Machine-learning estimates, not calculations

Calculations on a film of cubic Cu3Au (111) on orthorhombic dicalcium stannide (100) with estimated r2SCAN+rVV10 (remark: this method failed a lab check: work of separation) yield a work of separation of 1.52 J/m².